| formula | space group | system | theory | result |
|---|---|---|---|---|
| Ba2LaReBr6 | C2/m | (010) surface | ML-r²SCAN | adsorption energy of H by r2SCAN 0.2 eV |
| Y2MgCuRh2Au2 | P-31m, No. 162 | (0001) surface plane | ML-BEEF-vdW, on RPBE's structures | adsorption energy of H by BEEF-vdW -0.2 eV |
| MoNi3As3 | Pbcm, No. 57 | (011) surface plane | ML-RPBE | adsorption energy of S by RPBE -0.9 eV |
| L12 VPt3 | - | (111) surface plane | ML-RPBE | adsorption energy of O by RPBE -0.5 eV |
| TiPtSi | F-43m, No. 216 | (110) surface plane | ML-RPBE | adsorption energy of OH by RPBE -1.5 eV |
| Ni6InZnSi4 | Cm, No. 8 | (010) surface plane | ML-r²SCAN | adsorption energy of NH2 by r2SCAN -0.6 eV |
| Ca4PdPt3 | P4/mmm, No. 123 | (112) surface plane | ML-RPBE | adsorption energy of CO by RPBE -1.3 eV |
| Nd6IrTe5 | C2/m, No. 12 | (31-1) surface plane | ML-RPBE | adsorption energy of CH3 by RPBE 0.5 eV |
| Li5V4Si9Ge | P-1, No. 2 | (010) surface plane | ML-r²SCAN | adsorption energy of H by r2SCAN -0.4 eV |
| Pt5NiGe | P4/mmm, No. 123 | (201) surface plane | ML-r²SCAN | adsorption energy of CO by r2SCAN -2.0 eV |
| As3Pt | Pm-3m, No. 221 | (111) surface plane | ML-RPBE | adsorption energy of H by RPBE 0.0 eV |
| MgHg3S4 | R-3 | (2-1-13) surface | an ML model of the study of adsorption in HSE06+D4 (starting from r2SCAN+rVV10's structures) | adsorption energy of CO by HSE06+D4 -0.4 eV |